Machine-learning estimates, not calculations

[ML-estimated HSE06] monoclinic HfO2, Cr_i interstitial paired with an O_i interstitial (remark: shallow levels aren't counted): +4/+3 level relative to the VBM = 1.13 eV
[ML-predicted HSE06] monoclinic ZrO2 (P21/c), Si_Zr-Sn_Zr pair: binding energy of the pair in charge state +1 = 0.31 eV